Machine-learning estimates for materials that may not exist (not first-principles results)

According to ML-r2SCAN, iron-nickel-silicon-boron amorphous alloy (65 at.% Fe, 11 at.% Ni, 13 at.% Si and 11 at.% B) (remark: a learned potential made the glass) has an average coordination number of 12.2.
At the ML-r2SCAN+rVV10 level, amorphous tin-nitrogen-oxygen (66 at.% Sn, 31 at.% N and 3 at.% O, density 2.488 g/cm³) (remark: a learned potential made the glass; the potential biases the coordination) shows an average coordination number of 3.5.
At the ML-r2SCAN level, amorphous tungsten-silicon-nitrogen (64 at.% W, 12 at.% Si and 24 at.% N) (remark: a learned potential made the glass) shows an average coordination number of 10.0.
At the ML-r2SCAN level, amorphous Co72B15Hf13 (remark: a learned potential made the glass) shows an average coordination number of 12.1.